Rough figures, taken from calculations and perturbed at random

| Compound | Symmetry | Case | Functional | Remark | Result |
|---|---|---|---|---|---|
| zinc-blende InP | F-43m | substitutional Sn on the In site and a single In vacancy side by side | approximate HSE06 | Sn_In–v_In(0) can rearrange into a lower defect; Sn_In–v_In can rearrange into a lower defect; v_In can rearrange into a lower defect | reaction energy gain for Sn_In(+1) + v_In(-1) → Sn_In–v_In(0) 0.16 eV |
| Ge-I | - | C substituting for Ge next to S at a site normally held by Ge | approximate HSE06 | - | binding energy associated with C_Ge(0) + S_Ge(+1) → C_Ge–S_Ge(+1) 0.65 eV |
| diamond cubic Si | Fd-3m | complex of a Ga atom occupying a Si site and interstitial F | approximate HSE06 | - | neutral complex dissociation energy 2.08 eV |
| rutile GeO2 | - | complex of the As_Ge substitutional defect and As at a site normally held by Ge at nearest-neighbour separation | approximate HSE06 | - | binding energy with pair and constituents neutral 0.56 eV |